# Machine-learning estimates for real and hypothetical materials

Crystal	Symmetry	Theory	Real refractive index (589 nm)
zinc thiochromite	Fd-3m	ML-r2SCAN shifted to the HSE06 gap	3.07
Si(SeH)2Se	Imm2	ML-r2SCAN+rVV10 shifted to the HSE06 gap	2.37
C10H10CuCl5N2	Ibam	ML-r2SCAN+rVV10 shifted to the HSE06 gap	1.88
C8H6F3IO6Se	P-1	ML-r2SCAN+rVV10 shifted to the HSE06 gap	1.80
BaCuSb2O7	P21/c	ML-r2SCAN shifted to the HSE06 gap	1.96
Ca2BeP2	P63/mmc	an ML model of an independent-particle absorption spectrum (r2SCAN, shifted to G0W0's gap)	3.13
BBiSiO5	Pbca	ML-r2SCAN shifted to the HSE06 gap + SOC	1.99
AgNb13O33	R-3	ML-r2SCAN shifted to the HSE06 gap	2.33
CaAl2Te2S2	Cccm	ML-r2SCAN shifted to the HSE06 gap	2.59
TlCoScCl6	C2	ML-r2SCAN+U+rVV10 shifted to the HSE06 gap	1.88
BaNiSr2F8	P-1	ML-r2SCAN+U+rVV10 shifted to the HSE06 gap	1.51
Ni5CoO8	Pnnm	ML-r2SCAN shifted to the HSE06 gap	3.32
K3Al2Bi3	Cmcm	ML-r2SCAN shifted to the HSE06 gap + SOC	3.51
Rb16Cr7InAg8F48	C2/m	ML-r2SCAN+U+rVV10 shifted to the HSE06 gap	1.58
sodium molybdate	C2/m	ML-r2SCAN shifted to the HSE06 gap	1.82
Mg5Cd11Sb24	P-3	ML-r2SCAN+rVV10 shifted to the HSE06 gap	4.77
AgCdAsO4	Pnma	ML-r2SCAN shifted to the HSE06 gap	1.95
Ca5Hf2F18	P21/c	ML-r2SCAN shifted to the HSE06 gap	1.52
CaCuMn2O6	C2/m	ML-r2SCAN+U shifted to the HSE06 gap	2.27
C10H10N2O2S	Cc	ML-r2SCAN+rVV10 shifted to the HSE06 gap	1.84
Sr2AlSbO6	Fm-3m	ML-r2SCAN shifted to the HSE06 gap	1.89
Sr2BiAgO6	C2/m	ML-r2SCAN shifted to the HSE06 gap	2.59
Tl2Ag3IO6	C2/m	ML-r2SCAN shifted to the HSE06 gap	2.63
Cu2NiO3	C2/m	ML-r2SCAN+U shifted to the HSE06 gap	2.65
MgTiN2	I-42d	ML-r2SCAN shifted to the HSE06 gap	2.54
LuAgO2	R-3m	ML-r2SCAN shifted to the HSE06 gap	2.18
NaWV2O8	I-4	ML-r2SCAN shifted to the HSE06 gap	2.44
Ba2FeVO6	P212121	ML-r2SCAN+U shifted to the HSE06 gap	2.07
CsKGe2	P21/c	ML-r2SCAN shifted to the HSE06 gap	3.57
MgNp2(CrO4)2	C2/c	ML-r2SCAN+U shifted to the HSE06 gap	2.36
CsNa2CuO2	I4/mmm	ML-r2SCAN shifted to the HSE06 gap	1.88
Ba2LaPaN4	P2/m	ML-r2SCAN shifted to the HSE06 gap	2.97